Neural-network predictions for materials that may not exist (not first-principles results):

ML-r2SCAN+rVV10 run on Si-Zr-O-N glass (cation ratio Si:Zr = 88:12, N/(N+O) = 0.19) (remark: a learned potential made the glass) finished: formation energy = -2.60 eV/atom
ML-r2SCAN+rVV10 run on AlSiHfOx glass (Al:Si:Hf = 72:19:9) (remark: a learned potential made the glass) finished: formation energy = -3.21 eV/atom
ML-r2SCAN+rVV10 run on amorphous In44Sn28Zn28 oxide (remark: a learned potential made the glass) finished: formation energy = -1.72 eV/atom
ML-DFT (r2SCAN) run on glassy Mo–P (84 at.% Mo and 16 at.% P) (remark: a learned potential made the glass) finished: formation energy = 0.05 eV/atom
ML-r2SCAN+rVV10 run on W-Sc-O-N glass (cation ratio W:Sc = 89:11, N/(N+O) = 0.07) (remark: a learned potential made the glass) finished: formation energy = -2.29 eV/atom
ML-r2SCAN+rVV10 run on TaTeNbOx glass (Ta:Te:Nb = 38:34:28) (remark: a learned potential made the glass) finished: formation energy = -2.38 eV/atom
ML-r2SCAN+rVV10 run on Si0.684N0.316:H glass (21 at.% H, density 2.305 g/cm³) (remark: a learned potential made the glass) finished: formation energy = -0.34 eV/atom
ML-r2SCAN+rVV10 run on TaHfNbYOx glass (Ta:Hf:Nb:Y = 36:35:24:5) (remark: a learned potential made the glass) finished: formation energy = -3.24 eV/atom